Values estimated by a neural network (not first-principles results).

Formula, Symmetry, Case, Theory, Remark, Result
MgSr5O6, C2/m, -, ML-r²SCAN, -, "average LTC at room temperature excluding isotope scattering, from r2SCAN Boltzmann transport calculations 2.42 W/mK"
orthorhombic Nb-Al-Pd-Pt compound Nb₁₀Al₃Pd₅Pt₂, No. 64, (001)-oriented surface, ML-r²SCAN, -, vacuum work function 4.44 eV
amorphous Al₀.₅₆Si₀.₃₃Y₀.₁₁O₁.₆₆₅, -, -, an ML model of a learned potential, -, density 2.93 g/cm^3
triclinic nickel scandium oxide NiSc₃O₆, No. 1, -, "ML-r2SCAN+U, with HSE06's ε∞", -, static k value 16.6
monoclinic magnesium zinc indium arsenide Mg₃Zn₃InAs₅, No. 3, -, ML-HSE, -, estimated E_g 1.10 eV
trigonal calcium zinc arsenide CaZn₂As₂, No. 164, "paired Ca-on-Zn and Zn-on-Ca antisites, charge: 0", ML-r²SCAN, -, close anti-site pair energy 2.71 eV
amorphous Si66Sc23Al11 oxide, -, -, ML-r²SCAN, a learned potential made the glass, formation energy per atom -3.09 eV per atom
amorphous Ga₁₆Te₈₄, -, -, ML-HSE, a learned potential made the glass, estimated gap without tail states 1.20 eV
TiC(100)/WSi₂N₄ monolayer, -, -, ML-r2SCAN+rVV10, -, energy per unit area to separate the interface into unrelaxed slabs 0.40 J m⁻²
CoAl(110) on an orthorhombic perovskite-type NaTaO₃(120) substrate, -, -, ML-r2SCAN+rVV10, this method failed a lab check, work of separation 0.98 J m⁻²
MgB₉N(0001) [R-3m] grown on FeNi₃(111) [Pm-3m], -, -, ML-r2SCAN+rVV10, this method failed a lab check, work of separation 4.09 J m⁻²
monoclinic CaBiZnVO₆, No. 4, -, ML-r²SCAN, -, hole effective mass m_p* 2.94 m₀
amorphous Si₀.₈₅Li₀.₁₅O₁.₇₇₅, -, -, ML-r2SCAN+rVV10, a learned potential made the glass, formation energy per atom -2.93 eV per atom
cubic yttrium actinium oxide Y₃Ac₅O₁₂, No. 230, -, ML-r2SCAN+U, -, hole effective mass m_p* 3.10 m₀
orthorhombic Mg₃SbP, No. 62, -, ML-r2SCAN+rVV10, -, incompressibility 52 GPa
tetragonal zirconium platinum gallium antimonide Zr₂Pt₂GaSb, No. 122, Sn-on-Sb substitution, ML-HSE, further charges may be stable, ε(0/−) − E_v 0.04 eV
rhombohedral vanadium barium oxide VBaO₂, No. 166, -, ML-r²SCAN, -, effective mass of electrons 1.00 m₀
NbNi3 on GaN(0001), -, -, ML-r2SCAN with HSE06 band edges, this method failed a lab check, n-SBH 1.04 eV
tetragonal rubidium manganese antimonide RbMnSb, No. 129, -, ML-r2SCAN+rVV10, -, incompressibility 24.6 GPa
Lu(10-11) [P6₃/mmc] grown on Nb₅Ge₃(110) [I4/mcm], -, -, ML-r2SCAN+rVV10, this method failed a lab check, work of separation 3.47 J m⁻²
tetragonal LiTiBO₄, No. 82, "N-on-O substitution, defect formation energy minimized over growth conditions", ML-r2SCAN with HSE06 band edges, further charges may be stable, defect formation energy at mid-gap 2.96 eV
monoclinic hafnium dioxide (HfO₂), No. 14, Nb-on-Hf substitution, ML-PBE0, further charges may be stable, ε(+/0) − E_v 3.87 eV
Ir(111) on an orthorhombic perovskite-type CaTiO₃(100) substrate, -, -, ML-r2SCAN+rVV10 with HSE06 band edges, -, n-SBH 0.51 eV
monoclinic aluminum indium rhodium oxide Al₂InRhO₆, No. 14, -, ML-HSE, -, estimated E_g 3.57 eV